Estimated by a model fitted to DFT

ML-HSE06 run on alpha-Al2O3 (R-3c), Be on Al's site next to interstitial C finished: E_b (Be_Al⁻¹ + Cᵢ⁺¹ → (Be_Al–Cᵢ)⁰, positive means attraction) = 1.5 eV
surrogate HSE06 run on c-indium sesquioxide, defect pair of Cl at the O position and F at the O position (Cl_O–F_O) finished: E_b (n-type limit, E_F = E_c, positive means attraction) = -0.27 eV
ML-estimated HSE06 run on monoclinic zirconium oxide, defect pair of Fe at the Zr position and W at the Zr position (Fe_Zr–W_Zr) (remark: shallow levels aren't counted) finished: (+2/+1) level's depth below the conduction band minimum = 4.32 eV
estimated HSE06 run on β-trisilicon tetranitride, defect pair of Ge at the Si position and Y at the Si position (Ge_Si–Y_Si) finished: E_b (Ge_Si⁰ + Y_Si⁻¹ → (Ge_Si–Y_Si)⁻¹, positive means attraction) = -0.05 eV
surrogate HSE06 run on wurtzite gallium(III) nitride, defect pair of Ge at the Ga position and Na at the Ga position (Ge_Ga–Na_Ga) (remark: shallow levels aren't counted) finished: (+1/0) level relative to the valence band maximum = 0.24 eV
ML-predicted HSE06 run on 4H-carborundum (#186), defect pair of Au at the C position and Cl at the C position (Au_C–Cl_C) finished: E_b (Au_C⁻² + Cl_C⁺¹ → (Au_C–Cl_C)⁻¹, positive means attraction) = 2.33 eV
ML-predicted HSE06 run on anatase titania (#141), defect pair of Sc at the Ti position and W at the Ti position (Sc_Ti–W_Ti) finished: E_b (neutral pair from neutral constituents, positive means attraction) = 2.87 eV
estimated HSE06 run on Si2N2O (Cmc21), Hf on Si's site next to interstitial Cl (remark: shallow levels aren't counted) finished: (−1/−3) level relative to the valence band maximum = 6.28 eV